{"compound": "Ho6CrSn2", "space_group": "P1", "method": "ML-r²SCAN+rVV10", "K_0 [GPa]": 59}
{"compound": "Ba1 Lu2 O4", "space_group": "#62", "system": "oxygen-site carbon", "method": "ML-r²SCAN with HSE06 band edges", "remark": "further charges may be stable", "(0/1+) thermodynamic transition level above the valence band edge [eV]": 2.4}
{"compound": "S4 Zr3 (30-31)", "space_group": "#176", "method": "ML-r²SCAN", "surface energy γ [J m-2]": 0.9}
{"compound": "Al1 Cd1 Cu1 Te3", "space_group": "#8", "system": "tellurium-site nitrogen", "method": "ML-r²SCAN+rVV10 with HSE06 band edges", "remark": "further charges may be stable", "(1-/0) thermodynamic transition level above the valence band edge [eV]": 0.0}
{"compound": "Si1−xGex (x = 0.71875)/Ge heterojunction grown on InP(001)", "method": "ML-HSE06 + SOC", "remark": "this method failed a lab check", "conduction band lineup (second layer measured from the first layer) [eV]": 0.0}
{"compound": "InxGa1−xAs (x = 0.375)/InxAl1−xP (x = 0.5625) heterojunction grown on GaAs(110)", "method": "ML-HSE06 + SOC", "remark": "this method failed a lab check", "valence band lineup (first layer measured from the second layer) [eV]": 0.9}
{"compound": "zirconium trisulfide (ZrS3)", "space_group": "#63", "system": "sulfur-site chlorine", "method": "ML-r²SCAN+rVV10 with HSE06 band edges", "remark": "further charges may be stable", "(0/1+) thermodynamic transition level above the valence band edge [eV]": 1.7}
{"compound": "In0.3125Ga0.6875As0.25Sb0.75/Al0.25Ga0.75As0.3125Sb0.6875 heterojunction grown on Zn0.375Cd0.625Se(001)", "method": "ML-HSE06 + SOC", "remark": "this method failed a lab check", "valence band lineup (first layer measured from the second layer) [eV]": 0.3}
{"compound": "a-SiO2-La2O3-Al2O3 (molar ratio 77.3:16.6:6.1)", "method": "ML-r²SCAN", "remark": "a learned potential made the glass", "E_form [eV atom⁻¹]": -3.2}
{"compound": "bcc W(100)/hexagonal PbI2(0001) [4H polytype] interface", "method": "ML-r²SCAN+rVV10 with HSE06 band edges", "remark": "this method failed a lab check", "φ_Bn [eV]": 0.3}
{"compound": "Al15 As9 S14 Y2 Zn2", "space_group": "#2", "system": "sulfur-site antimony", "method": "ML-r²SCAN with HSE06 band edges", "remark": "further charges may be stable", "(1-/0) thermodynamic transition level above the valence band edge [eV]": 1.0}
{"compound": "C18H10CuN4O4", "space_group": "P-1", "method": "ML-r²SCAN+rVV10", "hole effective mass [m0]": 14}
{"compound": "K2Pd3S4", "space_group": "Fddd", "method": "ML-r²SCAN+rVV10", "isotopically pure average lattice thermal conductivity at room temperature (r2SCAN, BTE) [W/(m·K)]": 1.6}
{"compound": "a-SiO2-TiO2-Ta2O5 (molar ratio 68.5:21:10.5)", "method": "ML-r²SCAN", "remark": "a learned potential made the glass", "predicted band gap including tail states [eV]": 3.6}
{"compound": "monolayer GaSe/Ca2N", "method": "ML-r²SCAN+rVV10 with HSE06 band edges", "remark": "this method failed a lab check", "φ_Bn [eV]": 0.6}
{"compound": "Zn3Ni in contact with amorphous HfO2", "method": "ML-r²SCAN", "remark": "a learned potential made the glass; this method failed a lab check", "effective work function [eV]": 3.8}
{"compound": "tetragonal HfO2(001) deposited on zircon-type TaBO4(100)", "method": "ML-r²SCAN+rVV10 with HSE06 band edges", "valence band lineup (film measured from the substrate) [eV]": -0.5}
{"compound": "Ca1 Cu1 Mn2 Pd1", "space_group": "#119", "method": "ML-r²SCAN", "shear modulus μ [GPa]": 32}
{"compound": "cubic Si(110) deposited on rhombohedral Sb2Te3(0001), fit 2", "method": "ML-r²SCAN+rVV10 with HSE06 band edges", "valence band lineup (film measured from the substrate) [eV]": -0.3}
{"compound": "bilayer WAg2Se4", "method": "ML-r²SCAN+rVV10", "remark": "this method failed a lab check", "separation energy per unit area [J m-2]": 0.28}
{"compound": "a-Si0.8Y0.2O0.99N0.61", "method": "ML-r²SCAN", "remark": "a learned potential made the glass", "E_form [eV atom⁻¹]": -2.3}
{"compound": "NbNi3 deposited on AlN(0001)", "method": "ML-r²SCAN with HSE06 band edges", "remark": "this method failed a lab check", "φ_Bn [eV]": 2.9}
{"compound": "Ba16 Mo1 O40 Te7", "space_group": "#2", "method": "ML-r²SCAN", "remark": "without LO-TO splitting", "top zone-centre optical mode [1/cm]": 781}
{"compound": "Cs1 F4 K1 Mg1", "space_group": "#107", "method": "ML-r²SCAN", "predicted band gap [eV]": 7.2}